ML-DFT (r2SCAN) gives La$_{2}$Pt$_{3}$Ge$_{2}$ in No. 12 a ħω of the lowest plasmon of 13 eV.

ML-DFT (r2SCAN) gives Ti$_{6}$RhZn in No. 200 a ħω of the lowest plasmon of 15 eV.

ML-DFT (r2SCAN) gives Ta$_{3}$Ti$_{4}$AlMo$_{3}$Ru in No. 194 a ħω of the lowest plasmon of 19 eV.

ML-r2SCAN+rVV10 gives Cs3Ag2PdBr9 in P-3m1 a ħω of the lowest plasmon of 4 eV.

ML-DFT (r2SCAN) gives Hf$_{3}$TiP$_{2}$N$_{2}$ in No. 166 a ħω of the lowest plasmon of 19 eV.

ML-DFT (r2SCAN) gives Ba3Ni2PtSn3 in P-1 a ħω of the lowest plasmon of 11 eV.

ML-DFT (r2SCAN) predicts that Ca$_{3}$Al$_{3}$Zn$_{3}$Pd$_{2}$Rh$_{4}$ in No. 119 has a ħω of the lowest plasmon of 12 eV.

ML-DFT (r2SCAN) predicts that FeZn$_{9}$In$_{2}$ in No. 176 has a ħω of the lowest plasmon of 12 eV.

ML-DFT (r2SCAN) gives Sc$_{3}$Ni$_{2}$Os$_{4}$ in No. 63 a ħω of the lowest plasmon of 14 eV.

ML-DFT (r2SCAN) predicts that La$_{2}$Pt$_{3}$AuGa$_{4}$ in No. 115 has a ħω of the lowest plasmon of 13 eV.

ML-DFT (r2SCAN) predicts that Ni$_{3}$CuSi$_{6}$ in No. 166 has a ħω of the lowest plasmon of 20 eV.

ML-DFT (r2SCAN) gives YIrAl$_{11}$ in No. 12 a ħω of the lowest plasmon of 16 eV.